Estimates, from a fitted model

Table. ML-estimated Debye temperature Θ_D [K].
Ni4GdP2 396
LuNiIn2 (Pnma) 252
AuGeSSe2 154
GeRh3 343
Li2Pd2.55Zn0.45N 282
La4Bi2O (I4/mmm) 178
HoH2O2F 410
Cu0.972Si0.028 349
La4As2O9 330
TbB3 637
Ba2CaSb2 175
Na0.3Rb0.3CoO2 312
Ca2Sn3Au 223
GdCuO2 298
TaMg2B2 501
YCu0.7Bi1.3 209
W6Ir6C 354
Ni4SrAs12 326
Pd2Ga2Eu 194
SrMn2N2 418
C2FeCe 428
Fe0.8Pd0.2B2S4 421
LaSi3Au 358
Co4AlLa 312